Estimates for ideal, clean interfaces

When Pnma Ir2Si(100) on Fm-3m Pb(100) is calculated with surrogate r2SCAN+rVV10, the work of separation W_sep is 2.62 J m-2.

When orthorhombic inverse perovskite Sr3SiO(010) with a hexagonal Ru7B3(10-10) overlayer is calculated with surrogate r2SCAN+rVV10 (remark: this method failed a lab check: work of separation), the work of separation W_sep is 2.39 J m-2.

We ran surrogate r2SCAN+rVV10 on tetragonal AgAlS2(101) with a perovskite Ti3AlN(110) overlayer (remark: this method failed a lab check: work of separation) and found that its work of separation W_sep is 2.91 J m-2.

When Re(0001) on LiGaO2(100) (β-NaFeO2 structure) is calculated with surrogate r2SCAN+rVV10 (remark: this method failed a lab check: a work of adhesion's change between two substrates), the work of separation W_sep is 1.97 J m-2.